- Cd6ThO8 (P4/nmm, No. 129): ML-r²SCAN+U E_f -1.79 eV atom⁻¹
- KSr4Al3(BO3)6 (R-3, No. 148): ML-DFT (r2SCAN) incompressibility 98 GPa
- Ti2InN(0001) [P6_3/mmc] on top of AlGaN2(110) [Pmc2_1] [wurtzite (10-10)], lattice match 2: ML-r²SCAN+rVV10 (remark: this method failed a lab check) W_sep 3.60 J/m²
- Ag2Al2Si3O10·2H2O (Fdd2, No. 43): ML-hybrid DFT (HSE06) ion-clamped dielectric constant 2.47
- a-Zr0.59Si0.24Ti0.17O0.8N0.8: ML-r²SCAN with HSE06's shift (remark: a learned potential made the glass; this method failed a lab check) estimated E_g (Tauc) 3.15 eV
- Sr3Al2P4 (C2/c, No. 15), Au(P) defect, Δμ at the growth limit of lowest defect ΔH_f: ML-r²SCAN+rVV10 with HSE06 band edges (remark: further charges may be stable) E_form (E_F at midgap) 1.38 eV
- amorphous Si40Al31Ti23Y6 oxide: ML-r²SCAN+rVV10 (remark: a learned potential made the glass) formation energy relative to the pure elements -3.15 eV atom⁻¹
- a-SiLaScON (29.5 at.% Si, 5.5 at.% La, 1.8 at.% Sc, 49.2 at.% O and 13.9 at.% N): ML-DFT (r2SCAN) (remark: a learned potential made the glass) estimated bandgap with tail states 3.47 eV
- Hf4Mn3Cu (Pmmm): ML-DFT (r2SCAN) rigidity modulus 53 GPa
- RbIrSiSeS3 (P2_12_12, No. 18): ML-hybrid DFT (HSE06) estimated band gap E_g 2.79 eV
- (101) FePOs3Pt surface (C2, No. 5): ML-BEEF-vdW, on RPBE's structures BEEF-vdW adsorption energy of HCOO -1.39 eV
- BaSn5S6 (Cccm, No. 66): ML-r²SCAN+rVV10 estimated band gap E_g 0.43 eV
- MgPdAuSn (C2/m, No. 12): ML-DFT (r2SCAN) incompressibility 106 GPa
- RaSeS2 (P-421m): ML-r²SCAN+rVV10 m_h* 1.75 m0
- Al2TeF4 (P2_1/c, No. 14): ML-r²SCAN+rVV10 E_f -3.11 eV atom⁻¹
- Ca3Zn3Ge2S4O6 (I-42d, No. 122): ML-DFT (r2SCAN) ion-clamped dielectric constant 4.13
- CsAlV2CdF12 (Pc, No. 7): ML-r²SCAN+U and HSE06 low-frequency dielectric constant 7.2
- Co2Ni (I4/mcm, No. 140), cobalt vacancy migration, path: the easiest: ML-r²SCAN on a learned potential's paths migration barrier E_m 0.93 eV
- film of TbZn(110) [Pm-3m] on AlGaAs2(112) [P-4m2] [zincblende (110)]: ML-r²SCAN+rVV10 with HSE06 band edges (remark: this method failed a lab check; 4f levels left out) Schottky barrier to the conduction band 0.68 eV
- CaSnO3/NaSbO3 heterojunction grown on KTaO3(001): an ML model of a dielectric-dependent hybrid + SOC (remark: this method failed a lab check) valence band offset ΔE_v (positive if lower in the second layer) -0.13 eV
- BiOBr monolayer in contact with Pd(110): ML-r²SCAN+rVV10 unrelaxed interfacial cleavage energy 0.84 J/m²
- K6Na3GaSb4 (P6_3/mmc, No. 194), Cr(Na) defect: ML-hybrid DFT (HSE06) (remark: further charges may be stable) (0/+) CTL above the VBM 0.63 eV
- Zn5CdAuSe9 (C2/c, No. 15): ML-DFT (r2SCAN) (remark: without LO-TO splitting) highest phonon wavenumber at q = 0 (without LO–TO splitting) 239 cm^-1
- (100) Y3Au surface (Pnma, No. 62): ML-DFT (r2SCAN) work function φ 3.01 eV